Predictions of a model fitted to DFT for possibly hypothetical materials

Calculations on the (001) surface of YAsS (Pnma) with ML-r2SCAN+rVV10 yield a directionally averaged tensile surface stress of 1.47 N/m.
Calculations on the monoclinic CsBiGeS4 (10-2) surface (P21/c) with ML-r2SCAN+rVV10 yield a directionally averaged tensile surface stress of 0.07 N/m.
Calculations on the (10-1) surface of Ba6In2Pd (P21/c) with ML-r2SCAN yield a directionally averaged tensile surface stress of 0.25 N/m.
Calculations on the (001) surface of Hf2VIn (P4/mmm) with ML-r2SCAN yield a directionally averaged tensile surface stress of 1.75 N/m.
With ML-r2SCAN+rVV10, we obtain for the orthorhombic Er3Cu2NiS6 (100) surface (Pnma) a directionally averaged tensile surface stress of 0.12 N/m.
With ML-r2SCAN, we obtain for the orthorhombic Ca4AsBr5 (111) surface (Cmmm) a directionally averaged tensile surface stress of 0.18 N/m.
Calculations on the orthorhombic Y3CuSb (130) surface (Cmcm) with ML-r2SCAN yield a directionally averaged tensile surface stress of 1.02 N/m.
With ML-r2SCAN, we obtain for the (110) surface of V4Hf4O11 (Cmc21) a directionally averaged tensile surface stress of 0.37 N/m.